Learned estimates of DFT results for materials that may not exist (not first-principles results)

When the interface between crystalline MoZn and amorphous HfO$_{2}$ is calculated with ML-DFT-r2SCAN (remark: a learned potential made the glass), the work of separation W$_{sep}$ without relaxation is 1.86 J/m^2.
We ran ML-DFT-r2SCAN on the interface between Os$_{3}$Ti and amorphous Al$_{2}$O$_{3}$ (remark: a learned potential made the glass) and found that its work of separation W$_{sep}$ without relaxation is 2.54 J/m^2.
When the interface between crystalline Ti and amorphous HfSiO$_{4}$ is calculated with ML-DFT-r2SCAN (remark: a learned potential made the glass), the work of separation W$_{sep}$ without relaxation is 3.61 J/m^2.
We ran ML-DFT-r2SCAN on the interface between Mn$_{3}$Lu and amorphous ZrO$_{2}$ (remark: a learned potential made the glass) and found that its work of separation W$_{sep}$ without relaxation is 3.74 J/m^2.